Values estimated by a neural network for real and hypothetical materials

| compound | symmetry | method | incompressibility K [GPa] |
|---|---|---|---|
| orthorhombic zirconium germanide (Zr2Ge3) | Fdd2 | ML-r2SCAN | 118 |